RbDyO2(0001) [R-3m]/YTaO4(001) [P2/c]
functional: ML-r²SCAN+rVV10 with HSE06 band edges
remark: 4f levels left out
hole barrier from RbDyO2 into YTaO4: 4.60 eV

Ge(100) [Fd-3m]/MgAl2O4(111) [Fd-3m], coincidence cell 2
functional: ML-r²SCAN+rVV10 with HSE06 band edges
hole barrier from Ge into MgAl2O4: 3.74 eV

Si3N4(11-20) [P6_3/m]/SrSi6N8(100) [Imm2]
functional: ML-r²SCAN+rVV10 with HSE06 band edges
hole barrier from Si3N4 into SrSi6N8: -0.24 eV

Bi2O2Se(112) [I4/mmm]/GeTe(11-20) [R3m]
functional: ML-r²SCAN+rVV10 with HSE06 band edges
hole barrier from Bi2O2Se into GeTe: -1.41 eV

BaCO3(001) [Pnma]/YCuO2(11-20) [P6_3/mmc]
functional: ML-r²SCAN+rVV10 with HSE06 band edges
hole barrier from BaCO3 into YCuO2: -2.29 eV

Th3Sb4(110) [I-43d]/HgF2(100) [Fm-3m]
functional: ML-r²SCAN+rVV10 with HSE06 band edges
hole barrier from Th3Sb4 into HgF2: 2.49 eV

CaZrO3(001) [Pnma]/Ba3P2O8(0001) [R-3m]
functional: ML-r²SCAN+rVV10 with HSE06 band edges
hole barrier from CaZrO3 into Ba3P2O8: 0.25 eV

Cs2HgO2(101) [I4/mmm]/BN(100) [F-43m], coincidence cell 2
functional: ML-r²SCAN+rVV10 with HSE06 band edges
hole barrier from Cs2HgO2 into BN: -0.16 eV

NaCl(100) [Fm-3m]/AlAs(110) [F-43m]
functional: ML-r²SCAN+rVV10 with HSE06 band edges
hole barrier from NaCl into AlAs: -3.56 eV

La2O2S(0001) [P-3m1]/LiRhO2(10-14) [R-3m]
functional: ML-r²SCAN+rVV10 with HSE06 band edges
hole barrier from La2O2S into LiRhO2: -0.66 eV

AgSbF6(100) [Ia-3]/Ge(100) [Fd-3m]
functional: ML-r²SCAN+rVV10 with HSE06 band edges
hole barrier from AgSbF6 into Ge: -3.15 eV

YOF(0001) [R-3m]/GaAs(111)B [F-43m]
functional: ML-r²SCAN+rVV10 with HSE06 band edges
hole barrier from YOF into GaAs: -3.22 eV